Estimates for ideal, clean interfaces

{"compound": "molybdenum dioxide (10-1) (P21/c)/zirconium (0001) (P63/mmc) junction", "method": "ML-predicted r2SCAN+rVV10", "work of separation [J/m²]": 3.9}